ML estimates for materials that may not exist (not first-principles results)

Within ML-r2SCAN+rVV10, cubic ScSe (100) on top of tetragonal InGaSb2 (100) [zincblende (110)] (remark: this method failed a lab check) is found to have an ideal work of separation (W_sep) of 0.8 J/m².
Within ML-r2SCAN meta-GGA, the (10-14) Ag7 Bi1 Se6 surface (R3, rhombohedral) is found to have a work function of 5.3 eV.
Within ML-r2SCAN meta-GGA, Ag1 Au1 Ba6 Pd2 (Imm2, orthorhombic) is found to have a bare plasma frequency ωpl of 2.0 eV.
Within ML-r2SCAN meta-GGA, amorphous SiO2/HfO2 with an oxide layer of 75% Po and 25% Ta (remark: a learned potential made the glass; this method failed a lab check; the HfO2 is largely crystalline) is found to have a threshold voltage shift of -0.86 V.
Within ML-r2SCAN+U, Mo2 Ni1 O8 Rb2 (P-1, triclinic) (for T = 300 K) is found to have an isotopically pure lattice thermal conductivity of 0.9 W m⁻¹ K⁻¹.
Bi2 Fe1 Nb3 O12 (Pc, monoclinic) was studied in ML-r2SCAN+U, with HSE06's ε∞, where its static dielectric constant κ equals 62.
Within ML-r2SCAN meta-GGA, Ti5Ge3 on GaP(001) is found to have an interfacial energy of 0.2 J/m².
Within ML-r2SCAN+rVV10, a stack of two HfNCl monolayers (remark: this method failed a lab check) is found to have a work of adhesion (Wad) of 0.25 J/m².
Within ML-r2SCAN with HSE06 band edges, interstitial O (O_i) in bismutocolumbite (BiNbO4) (remark: further charges may be stable) is found to have a (0/+1) charge transition level above the VBM of 1.3 eV.
Within ML-r2SCAN+rVV10, a Be (0001)/quartz-type GeO2 (0001) stack (remark: this method failed a lab check) is found to have a separation work of 0.3 J/m².
Al1 Cu2 Ga1 Si2 Te2 (C2, monoclinic) (for T = 300 K) was studied in ML-r2SCAN meta-GGA, where its isotopically pure lattice thermal conductivity equals 10 W m⁻¹ K⁻¹.
YZr4Au5 (P4/mmm) was studied in ML-r2SCAN meta-GGA, where its estimated band gap equals 0.0 eV.
Within ML-r2SCAN+rVV10, bilayer RhTeCl (remark: this method failed a lab check) is found to have a work of adhesion (Wad) of 0.29 J/m².
Fm-3m KCl(100) on P63/mmc Zn(0001) was studied in ML-r2SCAN+rVV10 (remark: this method failed a lab check), where its ideal work of separation (W_sep) equals 0.3 J/m².
Within ML-r2SCAN meta-GGA, Ni-Hf-P glass (12 at.% Hf and 8 at.% P, balance Ni) (remark: a learned potential made the glass) is found to have a mass density of 10.0 g/cm3.
Within ML-r2SCAN meta-GGA, the (131) B3 Cr2 surface (Cmcm, orthorhombic) is found to have a surface energy σ of 2.2 J/m².
Within ML-r2SCAN meta-GGA, Cu1 Ni6 W1 (P4/mmm, tetragonal) is found to have a bare plasma frequency ωpl of 2.8 eV.
silicon magnesium strontium oxide glass (Mg/(Si+Mg+Sr) = 0.17, Sr/(Si+Mg+Sr) = 0.15) was studied in ML-r2SCAN meta-GGA (remark: a learned potential made the glass), where its form. energy equals -3.0 eV atom⁻¹.
F6 K2 Na1 Tl1 (R3, rhombohedral) was studied in ML-r2SCAN meta-GGA, where its formation energy equals -2.7 eV atom⁻¹.
Within ML-r2SCAN meta-GGA, FeCo3Ge4 (Im-3m) is found to have a bare plasma frequency ωpl of 4.4 eV.
Within ML-r2SCAN+rVV10 with HSE06 band edges, O at the P position (O_P) in Hg1 In4 P4 Te1 (R3m, rhombohedral) (remark: further charges may be stable) is found to have a (-1/0) charge transition level above the VBM of 0.6 eV.
O8 V2 W1 (P-3m1, trigonal) was studied in ML-r2SCAN+rVV10, where its hole effective mass mh* equals 3.1 m0.
Within ML-HSE06 hybrid DFT, Fe at the Sb position (Fe_Sb) in Ga1 Pt2 Sb1 Ti2 (I-43m, cubic) (remark: further charges may be stable) is found to have a (-1/0) charge transition level above the VBM of 0.2 eV.
Within ML-HSE06 + spin-orbit coupling, the In0.1875Al0.5625Ga0.25As0.9375Sb0.0625/Al0.6875Ga0.3125As0.6875P0.3125 heterojunction grown on GaAs(001) (remark: this method failed a lab check) is found to have a conduction band discontinuity ΔEc (positive if higher in Al0.6875Ga0.3125As0.6875P0.3125) of -0.1 eV.
Within ML-r2SCAN meta-GGA, the (101) surface of Cs2Zn3F8 (Cmmm) (from the bulk band edges) is found to have an E_vac − E_VBM of 7.1 eV.
Within ML-r2SCAN meta-GGA, Ag1 Gd1 S2 (P3m1, trigonal) is found to have a static dielectric constant κ of 15.
ZrNi2Si2 deposited on InAlAs2 (001) was studied in ML-r2SCAN with HSE06 band edges (remark: this method failed a lab check), where its n-type barrier height equals 0.6 eV.
single-layer GeSe supported on TiS2 was studied in ML-r2SCAN+rVV10 with HSE06 band edges (remark: this method failed a lab check), where its n-type barrier height equals 1.8 eV.
Within ML-r2SCAN with hybrid band edges, Si covered by a-Sc0.6Al0.4O1.5 (remark: a learned potential made the glass; this method failed a lab check) is found to have a conduction-edge offset (Sc0.6Al0.4O1.5 relative to Si) of 1.7 eV.
Within ML-r2SCAN+rVV10, orthorhombic K2PtS2 (011) on top of tetragonal ZnAl2Se4 (100) (remark: this method failed a lab check) is found to have an ideal work of separation (W_sep) of 0.2 J/m².
Fe1 La4 O18 Si5 (Pm, monoclinic) was studied in ML-r2SCAN meta-GGA, where its formation energy equals -3.1 eV atom⁻¹.
Mg2 Rh1 Si1 (P6_3/mmc, hexagonal) was studied in ML-r2SCAN meta-GGA, where its rigidity modulus equals 66 GPa.